Estimates, from a fitted model

Columns: ML-estimated formation enthalpy per atom [eV/atom]; ML-estimated bulk modulus [GPa]; ML-estimated volume per atom [Å³]; ML-estimated Debye temperature θ_D [K]; ML-estimated melting temperature T_m [K]
Er5NiPb3: -0.66 67 25 195 1565
Mg₀.₂Ni₀.₈O: -1.63 180 9.2 640 2234
Zn₂O₃: -1.26 150 10.7 451 1331
NaAgS (Pnma, orthorhombic): -0.70 43 20 254 1073
P₂S₃: -0.25 14 23 226 576
Li₁₅.₄₃₄₈Si₄N₀.₉₈₅₂: -0.28 35 14.8 546 994
YPd: -0.86 90 22 244 1695
Te6Cu5In2 (Cmc21): -0.27 46 27 194 993